A fitted model's guesses for materials that may not exist

Task: estimate the ML-DFT-r2SCAN result for Mg4CdTe5 (P3m1).
Answer: C33 66 GPa

Q: What does ML-DFT-r2SCAN give for Y6Zr2AlGa6Pd3 (P4mm)?
A: The root-mean-square Fermi velocity is 3.3 ×10⁵ m/s.

Task: estimate the ML-DFT-r2SCAN result for HgAl2O4 (Fd-3m) (at a temperature of 300 K).
Answer: phonon frequency below which 90% of the heat is carried 420 1/cm

Task: estimate the ML-r²SCAN shifted to the HSE06 gap result for Au2SnF8 (P-1).
Answer: zero-frequency electronic refractive index 1.8